Estimates for ideal, clean interfaces

ML-predicted r²SCAN+rVV10 predicts that the Zr3Al3C5(0001)/LaMg2(111) interface has an interfacial work of separation of 2.14 J/m^2.